Rough figures, taken from calculations and perturbed at random.

The approximate r2SCAN meta-GGA data give the donor level (+/0) above E_v for a complex of a Si atom occupying an Al lattice site and a Sc atom occupying an Al lattice site (SiAl–ScAl) in 2H-AlN as about 3.9 eV.
Approximate HSE06 + spin-orbit coupling predicts the electron injection barrier shift for Ga-doped a-Ti₀.₃₃(Si,Ge)0.67/Si₀.₅Ge₀.₅ contact sample 3 (dopant on Si site 1, plane 2, coordination: 2 Ge + 2 Si) to be about 0.6 eV.
The predicted barrier height for electrons going from InSe to PtTeSe for a PtTeSe/InSe van der Waals heterostructure, using approximate r²SCAN+rVV10 with HSE06 band edges, is -0.7 eV.
The approximate r2SCAN meta-GGA value of the energy of the highest saddle point for an impurity jump for the S–vacancy pair moving on the O sublattice in rutile TiO₂ (P4₂/mnm, no. 136, q = +2) is 0.33 eV.
Applied to the a-SiO₂–Al₃Ga interface (remark: a learned potential made the glass), approximate r2SCAN meta-GGA gives the unrelaxed W_ad as 0.55 J/m2.
The approximate HSE06 hybrid DFT pair binding energy (Sn_Ge⁰ + Liᵢ⁺ → (Sn_Ge–Liᵢ)⁺, > 0 is attractive) for a complex of a Li interstitial and Sn at a substitutional site (Liᵢ–Sn_Ge) in diamond-cubic Ge is -0.24 eV.
The approximate r2SCAN meta-GGA result for the band offset shift (In₀.₅Al₀.₅As − In₀.₅Ga₀.₅As) of Sc replacing Al, Ga or In at the interface of In₀.₅Al₀.₅As grown on (001) In₀.₅Ga₀.₅As (incorporated dose: 1.44x10^14 at/cm2) is about 0.04 eV.
According to approximate HSE06 hybrid DFT, the energy of the highest saddle point for an impurity jump for the Ta–vacancy pair moving on the Hf sublattice in polar orthorhombic HfO₂ (Pca2₁, no. 29, q = -3) equals about 2.1 eV.
Checked the approximate r2SCAN meta-GGA energy of segregation to the interface from within Si₀.₅Ge₀.₅ for interstitial Li at the Si₀.₅Ge₀.₅/Si(110) interface (incorporated dose: 0.6x10^14 at/cm2) (remark: the alloy is an ordered stand-in) and got about -0.01 eV.
Approximate r2SCAN meta-GGA lowest energy found at a separation of 3.34 Å relative to the nearest-neighbor pair (charge state +1) for a complex of a missing O atom and a B atom occupying a Si lattice site (VO–BSi) in sinoite (Si₂N₂O): 2.81 eV.
With exchange and correlation described by approximate r²SCAN+rVV10 with HSE06 band edges, the barrier height for holes going from Si to Bi₂TeO₆ for a Si (100)/Bi₂TeO₆ (010) heterostructure is 1.5 eV.
With the approximate r2SCAN meta-GGA functional, the energy barrier for migration along [0 1 0] for N hopping between interstitial positions in ordered crystalline InGaZnO₄ (P2/m, no. 10, q = +3) works out to 1.00 eV.
